Estimated by a model fitted to DFT

ML-estimated r2SCAN+rVV10 gives C15 PrPt₂(100)/oP₁₀-CrB₄(101) an interface separation energy of 3.45 J m-2.

ML-estimated r2SCAN+rVV10 gives rhombohedral CuGaO₂(011̄2)/cubic CrN(100) an interface separation energy of 2.35 J m-2.

ML-estimated r2SCAN+rVV10 predicts that HfSiO₄(100) (zircon type) covered by CuAu(101) (remark: this method failed a lab check: a work of adhesion's change between two substrates) has a work of interfacial separation per unit area of 0.73 J m-2.

ML-estimated r2SCAN+rVV10 predicts that monoclinic TiO(001)/tetragonal TiAl₃(001) has an interface separation energy of 2.3 J m-2.

ML-estimated r2SCAN+rVV10 predicts that R-3m RbHoSe2(0001) on R-3m Cs2O(0001) has an interface separation energy of 0.45 J m-2.

ML-estimated r2SCAN+rVV10 gives Pnma Co2Si(101) on P4/mmm MnPt(110) an interface separation energy of 4.11 J m-2.

ML-estimated r2SCAN+rVV10 gives tetragonal LaOF(100)/orthorhombic SrZrO₃(010) an interface separation energy of 1.36 J m-2.

ML-estimated r2SCAN+rVV10 predicts that cubic Ir(100)/C15 PrPt₂(110) has an interface separation energy of 4.44 J m-2.

ML-estimated r2SCAN+rVV10 predicts that cubic V₃Sn(100)/body-centered cubic Nb(100) has an interface separation energy of 4.24 J m-2.

ML-estimated r2SCAN+rVV10 gives tetragonal V₈N(110)/B1 MgO(100) (remark: this method failed a lab check: work of separation) an interface separation energy of 2.08 J m-2.

ML-estimated r2SCAN+rVV10 gives orthorhombic FeAl₆(001)/A15 Cr₃Si(111) an interface separation energy of 4.1 J m-2.

ML-estimated r2SCAN+rVV10 predicts that tetragonal NbAs(103)/α-Li₃N(101̄0) (remark: this method failed a lab check: work of separation) has an interface separation energy of 1.74 J m-2.

ML-estimated r2SCAN+rVV10 predicts that trigonal NiTe₂(0001)/CrB-type NiB(010) has an interface separation energy of 1.27 J m-2.

ML-estimated r2SCAN+rVV10 predicts that Ag(001) on SnO2(100) (rutile structure) (remark: this method failed a lab check: a work of adhesion's change between two substrates) has a work of interfacial separation per unit area of 0.99 J m-2.

ML-estimated r2SCAN+rVV10 predicts that Cmmm Nb5B6(010) on I4/mcm Zr2Si(101) has an interface separation energy of 4.11 J m-2.

ML-estimated r2SCAN+rVV10 predicts that hexagonal Pt₂Si₃(0001)/L12-ordered CuAu₃(111) has an interface separation energy of 2.34 J m-2.

ML-estimated r2SCAN+rVV10 predicts that hexagonal Hf₂S(0001)/cubic Pd₃Sn(100) has an interface separation energy of 5.07 J m-2.

ML-estimated r2SCAN+rVV10 predicts that cubic PbS(110)/stannite-type Cu₂CdGeTe₄(001) has an interface separation energy of 0.63 J m-2.

ML-estimated r2SCAN+rVV10 gives rhombohedral KLaS₂(101̄4)/tetragonal CuGaS₂(101) an interface separation energy of 0.62 J m-2.

ML-estimated r2SCAN+rVV10 gives cubic FeNi₃(100)/orthorhombic Pd₇Se₄(010) an interface separation energy of 3.11 J m-2.

ML-estimated r2SCAN+rVV10 predicts that hexagonal NbSe₂(0001)/hexagonal Ti₂InN(101̄0) has an interface separation energy of 1.32 J m-2.

ML-estimated r2SCAN+rVV10 gives PbO(001) (litharge type) covered by Mg(0001) (remark: this method failed a lab check: a work of adhesion's change between two substrates) a work of interfacial separation per unit area of 0.32 J m-2.

ML-estimated r2SCAN+rVV10 predicts that CrSi2-type TaGe₂(101̄0)/cubic V₃Sb(100) has an interface separation energy of 3.89 J m-2.

ML-estimated r2SCAN+rVV10 gives hexagonal NiSb(101̄0)/orthorhombic ZnSiN₂(120) (remark: this method failed a lab check: work of separation) an interface separation energy of 1.28 J m-2.